Machine-learning estimates, not calculations

We ran ML-estimated HSE06 on a complex of antimony on the aluminum site and an extra, interstitial fluorine atom in theta-Al2O3 (remark: shallow levels aren't counted) and found that its +1/-1 level relative to the VBM is 4.25 eV. When Nb on Hf's site next to Nb on Hf's site in polar orthorhombic HfO2 is calculated with ML-predicted HSE06 (remark: shallow levels aren't counted), the -2/-3 ionization level above the VBM is 5.64 eV. We ran ML-estimated HSE06 on a nearest-neighbor pair of a Nb atom occupying an Al site and Ga replacing an Al atom in wurtzite AlN (remark: shallow levels aren't counted) and found that its transition level above valence band (+1/0) is 3.85 eV. When the Ga_Si substitutional defect with Sn on the C sublattice as its nearest neighbour in 4H-SiC (P63mc) is calculated with estimated HSE06 (remark: shallow levels aren't counted), the ε(+1/0) above the valence band maximum is 0.92 eV. When the Ag_Zr-Sr_Zr complex in monoclinic ZrO2 is calculated with ML-predicted HSE06 (remark: shallow levels aren't counted), the transition level above valence band (-3/-4) is 2.48 eV.